Estimates for ideal, clean interfaces

ML-predicted r²SCAN+rVV10 run on Nb₂Se (100) [C2/m]/CrB (021) [Cmcm] stack finished: interface separation energy = 3.49 J/m²
ML-predicted r²SCAN+rVV10 run on Pb₂ZrTiO₆ (100) [I4mm] [perovskite (110)]/CaS (100) [Fm3̄m] stack finished: interface separation energy = 1.01 J/m²
ML-predicted r²SCAN+rVV10 run on Pm-3m CoAl(110) on P-3m1 BaMg2Bi2(10-11) (remark: this method failed a lab check: work of separation) finished: interface separation energy = 1.24 J/m²
ML-predicted r²SCAN+rVV10 run on Pm-3n W(100) on Cmc21 Si2N2O(110) (remark: this method failed a lab check: work of separation) finished: interface separation energy = 3.2 J/m²
ML-predicted r²SCAN+rVV10 run on CaF₂ (110) [Fm3̄m]/BaTiO₃ (100) [Amm2] stack finished: interface separation energy = 1.13 J/m²
ML-predicted r²SCAN+rVV10 run on Ir₃Si₄ (100) [Pnma]/Au (111) [Fm3̄m] stack finished: interface separation energy = 2.35 J/m²
ML-predicted r²SCAN+rVV10 run on ZnF₂ (100) [P4₂/mnm]/TeO₂ (101) [P4₁2₁2] stack finished: interface separation energy = 0.6 J/m²
ML-predicted r²SCAN+rVV10 run on TiSi₂ (010) [Cmcm]/W₅Si₃ (100) [I4/mcm] stack finished: interface separation energy = 3.64 J/m²
ML-predicted r²SCAN+rVV10 run on Ta₂C (0001) [P3̄m1]/ScSi (111) [Cmcm] stack finished: interface separation energy = 3.94 J/m²
ML-predicted r²SCAN+rVV10 run on Ag (111) [Fm3̄m]/Pb (100) [Fm3̄m] stack finished: interface separation energy = 1.41 J/m²
ML-predicted r²SCAN+rVV10 run on Zr(0001) on NbSi2(0001) (C40 structure) (remark: this method has passed no lab check, and failed one on pairs that react) finished: work of interfacial separation per unit area = 4.2 J/m²
ML-predicted r²SCAN+rVV10 run on LaNi₂ (111) [Fd3̄m]/ZrTe₂ (0001) [P3̄m1] stack finished: interface separation energy = 1.44 J/m²
ML-predicted r²SCAN+rVV10 run on Be (101̄1) [P6₃/mmc]/Hf₂Ge (112) [I4/mcm] stack finished: interface separation energy = 2.94 J/m²
ML-predicted r²SCAN+rVV10 run on Fm-3m LiI(110) on Pnma LaInO3(100) finished: interface separation energy = 1.11 J/m²
ML-predicted r²SCAN+rVV10 run on ErSb (100) [Fm3̄m]/InP (100) [F4̄3m] stack (remark: this method failed a lab check: work of separation) finished: interface separation energy = 1.21 J/m²
ML-predicted r²SCAN+rVV10 run on P63/mmc Sr(10-11) on P63/mmc ZrNi3(10-11) finished: interface separation energy = 2.43 J/m²
ML-predicted r²SCAN+rVV10 run on P63/mmc NiAs(10-11) on R-3m RbYS2(11-20) (remark: this method failed a lab check: work of separation) finished: interface separation energy = 1.07 J/m²
ML-predicted r²SCAN+rVV10 run on Be (0001) [P6₃/mmc]/PdGe (101) [Pnma] stack finished: interface separation energy = 2.51 J/m²
ML-predicted r²SCAN+rVV10 run on I4/m Ti5Te4(100) on Pnma Ca2Ge(001) (remark: this method failed a lab check: work of separation) finished: interface separation energy = 0.7 J/m²
ML-predicted r²SCAN+rVV10 run on AgAlTe₂ (110) [I4̄2d]/AlSb (110) [F4̄3m] stack finished: interface separation energy = 1.13 J/m²
ML-predicted r²SCAN+rVV10 run on Ta₂AlC (0001) [P6₃/mmc]/ZnSe (100) [F4̄3m] stack (remark: this method failed a lab check: work of separation) finished: interface separation energy = 2.62 J/m²
ML-predicted r²SCAN+rVV10 run on TeO₃ (0001) [R3̄c]/AlF₃ (101̄1) [R3̄c] stack finished: interface separation energy = 1.27 J/m²
ML-predicted r²SCAN+rVV10 run on I-42d AgAlS2(110) on Pnma Ca2Sn(001) finished: interface separation energy = 1.24 J/m²
ML-predicted r²SCAN+rVV10 run on Fm-3m CoSi2(111) on R-3m RbDyO2(10-11) (remark: this method failed a lab check: work of separation) finished: interface separation energy = 0.64 J/m²